Surrogate-model predictions

formula; system; functional; remark; result
h-BN; F–Ga complex (F(N)–Ga(B)); estimated HSE06; shallow levels aren't counted; (2+/1+) defect level above the top of the valence band 1.7 eV
InP; F–I complex (F(P)–I(P)); surrogate HSE06; shallow levels aren't counted; (2+/0) defect level above the top of the valence band 1.22 eV